Estimated by a model fitted to DFT

Ca3GeO(110) (Imma) on an YOF(01-12) (R-3m) substrate by ML-predicted r²SCAN+rVV10 => work of separation (WoS) 1.03 J/m²